Q: What does ML-DD-r2SCANH with spin-orbit coupling give for ordered Ba2NbAl0.5Ga0.5O6 [Fm-3m, No. 225]?
A: The predicted band gap is 5.21 eV.

Task: estimate the ML-DFT-HSE06 result for PuRh2KF6 [C2/m, No. 12].
Answer: predicted band gap 0.49 eV

Task: estimate the ML-DFT-HSE06 result for SrAuAl [P-6m2].
Answer: predicted band gap 0.00 eV

Q: What does ML-DFT-HSE06 give for V2Hf2O9 [Cmce, No. 64]?
A: The predicted band gap is 4.30 eV.

Task: estimate the ML-evGW0 result for FeTiOC [Pna2_1, No. 33].
Answer: predicted band gap 0.55 eV

Task: estimate the ML-DFT-HSE06 result for Cd7Cu8SbO16 [C2/m, No. 12].
Answer: predicted band gap 0.00 eV

Q: What does ML-DFT-HSE06 give for Co2GeF8 [P-1, No. 2]?
A: The predicted band gap is 4.88 eV.

Task: estimate the ML-DFT-HSE06 result for NbCuPO6 [P3m1, No. 156].
Answer: predicted band gap 3.24 eV